Surrogate-model predictions (not simulated directly):

Calculations on triclinic Cs2LiSr2W2O8(AsO4) in No. 2 with ML-r2SCAN0 yield a clamped-ion dielectric permittivity ε(∞) of 2.50.

With ML-r2SCAN with HSE06 band edges, we obtain for Rh2Sb on AlGaN2(000-1) (remark: this method failed a lab check) a Schottky barrier to the conduction band of 2.68 eV.

With ML-DD-RSH-CAM, we obtain for a silicon self-interstitial in rhombohedral zinc metasilicate in No. 161 (remark: further charges may be stable) a (0/+) thermodynamic transition level above the valence band edge of 6.03 eV.

Calculations on rhombohedral Ba3Nb2O8 in No. 148 with ML-DD-RSH-CAM with spin-orbit coupling yield a predicted band-gap energy of 7.85 eV.

Calculations on Nb(110) on top of BeAl2O4(100) with ML-r2SCAN+rVV10 with HSE06 band edges yield a Schottky barrier to the conduction band of 4.35 eV.

With ML-HSE06 hybrid DFT, we obtain for tetragonal PdOF2 in No. 140 a predicted band-gap energy of 1.44 eV.

With ML-r2SCAN meta-GGA, we obtain for trigonal CeCo2Ga in No. 147 an intrinsic resistivity at 300 K of 88 μΩ-cm.

With ML-r2SCAN meta-GGA, we obtain for Hf2ZrCu3O9 in Pbcn an isotope-pure κ_ph at T = 300 K, averaged over directions (BTE, r2SCAN) of 4.9 W m⁻¹ K⁻¹.

Calculations on InAs0.5625P0.4375/Si0.03125Ge0.96875 on GaAs(001) with ML-HSE06 + SOC (remark: this method failed a lab check) yield a valence band step from Si0.03125Ge0.96875 to InAs0.5625P0.4375 of -0.42 eV.

Calculations on the (100) surface of K3NaZnP14 in P1 with ML-r2SCAN+rVV10 yield a surface energy γ of 0.29 J/m².

With ML-r2SCAN+rVV10, we obtain for the Li3NbO4(100)/SiSe2(100) interface (remark: this method failed a lab check) a work of separation W_sep of 0.24 J/m².

With ML-r2SCAN meta-GGA, we obtain for amorphous silicon tantalum aluminum oxynitride (Ta/(Si+Ta+Al) = 0.27, Al/(Si+Ta+Al) = 0.11, N/(N+O) = 0.32) (remark: a learned potential made the glass) a predicted bandgap with tail states of 2.52 eV.

Calculations on rhombohedral Ba7Bi6AlO21 in No. 148 with ML-r2SCAN meta-GGA yield an elastic shear modulus of 66 GPa.

Calculations on trigonal MgAgMn2Zn2 in No. 164 with ML-r2SCAN meta-GGA yield a bulk modulus B of 81 GPa.

Calculations on CaSnV2O8 in C2/m with ML-r2SCAN meta-GGA yield an E_f of -2.57 eV atom⁻¹.

With ML-r2SCAN meta-GGA, we obtain for a-(Y2O3)0.405(ZrO2)0.336(Nb2O5)0.122(TiO2)0.137 (remark: a learned potential made the glass) a static k value of 21.8.

Calculations on Nb61Fe12Si16B11 metallic glass (at.%) with ML-r2SCAN meta-GGA (remark: a learned potential made the glass; the modulus is about 15% above a fully relaxed glass's) yield a modulus of elasticity of 166 GPa.

With ML-r2SCAN meta-GGA, we obtain for a (001) slab of monoclinic Ca3InGaSe6 in No. 10 an ionization energy of 5.93 eV.

Calculations on trigonal Li3GdTa2O8 in No. 164 with ML-HSE06 hybrid DFT yield a predicted band-gap energy of 6.21 eV.

With ML-r2SCAN meta-GGA, we obtain for the (0001) surface of Mg7Ga2 in P-31m a surface energy γ of 0.58 J/m².

Calculations on a neutral vacancy on the oxygen sublattice in cubic gadolinium pyrosilicate in No. 227 (under oxygen-rich conditions) with ML-r2SCAN meta-GGA yield a formation energy E_f of 6.49 eV.

Calculations on trigonal RbCu2SbSe4 in No. 152 with ML-r2SCAN meta-GGA yield an elastic shear modulus of 18.1 GPa.

Calculations on the β-Ga2O3–β-(AlxGa1−x)2O3 (x = 0.125) heterointerface on β-AlIn0.25Ga0.75O3(−201) with an ML model of a dielectric-dependent hybrid + SOC (remark: this method failed a lab check) yield a conduction band step from β-Ga2O3 to β-Al0.25Ga1.75O3 of 0.18 eV.

Calculations on rhombohedral In3TaS2 in No. 160 with ML-r2SCAN+rVV10 yield a ħω_p of 4.81 eV.